Predictions of a model fitted to DFT for real and hypothetical materials.

Task: estimate the ML-r2SCAN with HSE06 band edges result for TaNi₂Ga on top of silicon (111), with Se segregated at the interface (remark: this method failed a lab check).
Answer: n-type SBH 0.36 eV

Q: What does ML-HSE give for Hᵢ in AsIn₄P₃ (P4̄3m) (remark: further charges may be stable)?
A: The charge-state transition level (0/+) referenced to the VBM is 1.11 eV.

Q: What does ML-r2SCAN+rVV10 give for yttrium monoselenide (100) on top of nickel (100) (remark: this method failed a lab check)?
A: The interfacial work of separation is 2.44 J m-2.

Q: What does ML-r2SCAN+rVV10 with HSE06 band edges give for a film of barium stannate (100) on strontium titanate (100)?
A: The band offset VBM(BaSnO₃) − VBM(SrTiO₃) is -0.50 eV.